Machine-learning estimates, not calculations

hexagonal WN(101̄2)/tetragonal Ba₂PbO₄(001) interface | ML-predicted r2SCAN+rVV10 (remark: this method failed a lab check: work of separation) | work of separation per unit area 2.3 J m-2
rhombohedral InSe(0001)/hexagonal BeO(0001)A interface | ML-predicted r2SCAN+rVV10 | work of separation per unit area 0.29 J m-2
cubic Ti₃InN(111)/rhombohedral Bi(0001) interface | ML-predicted r2SCAN+rVV10 | work of separation per unit area 1.36 J m-2
Pb(001) on top of TaN(001) (rock salt type) | ML-predicted r2SCAN+rVV10 (remark: this method has passed no lab check, and failed one on pairs that react) | interface separation energy 1.02 J m-2
cubic NbC(100)/cubic BaF₂(110) interface | ML-predicted r2SCAN+rVV10 (remark: this method failed a lab check: work of separation) | work of separation per unit area 0.65 J m-2
Pbcn MgTe2O5(001) on P42/nmc HfO2(001) | ML-predicted r2SCAN+rVV10 | work of separation per unit area 0.49 J m-2
Pm-3m NdHg(110) on Pm-3m HfIr3(100) | ML-predicted r2SCAN+rVV10 | work of separation per unit area 3.73 J m-2
cubic La(111)/rhombohedral Bi₂Te₂Se(0001) interface | ML-predicted r2SCAN+rVV10 (remark: this method failed a lab check: work of separation) | work of separation per unit area 1.75 J m-2
rhombohedral In₆WO₁₂(0001)/cubic K₂Se(111) interface | ML-predicted r2SCAN+rVV10 | work of separation per unit area 0.49 J m-2
orthorhombic LiC(011)/cubic SrSe(100) interface | ML-predicted r2SCAN+rVV10 | work of separation per unit area 0.48 J m-2
cubic SrZrO₃(110)/orthorhombic CaZrO₃(010) interface | ML-predicted r2SCAN+rVV10 | work of separation per unit area 1.67 J m-2
tetragonal CuGaS₂(101)/rhombohedral BaNiF₆(112̄0) interface | ML-predicted r2SCAN+rVV10 | work of separation per unit area 0.66 J m-2
P63mc MoN(10-10) on Pm-3m RbGeI3(110) | ML-predicted r2SCAN+rVV10 (remark: this method failed a lab check: work of separation) | work of separation per unit area 1.02 J m-2
cubic TiNiSn(110)/tetragonal Cs₂HgO₂(001) interface | ML-predicted r2SCAN+rVV10 | work of separation per unit area 0.47 J m-2
Im-3m W(100) on Fm-3m KBr(100) | ML-predicted r2SCAN+rVV10 (remark: this method failed a lab check: work of separation) | work of separation per unit area 0.59 J m-2
cubic PtIn₂(111)/cubic CdSe(111)A interface | ML-predicted r2SCAN+rVV10 (remark: this method failed a lab check: work of separation) | work of separation per unit area 0.97 J m-2